Surrogate-model predictions for possibly hypothetical materials

With ML-r²SCANh, we obtain for CaAuO2 [R-3m] a predicted SOC-corrected band gap of 1.72 eV.

Calculations on Sr4MgTa10O30 [Imm2] with ML-r2SCAN yield a predicted SOC-corrected band gap of 3.14 eV.

With ML-r²SCANh, we obtain for InLa7Al24N32 [Cm] a predicted SOC-corrected band gap of 3.51 eV.

With ML-r2SCAN, we obtain for GaPt2Cu6 [C2/m] a predicted SOC-corrected band gap of 0.00 eV.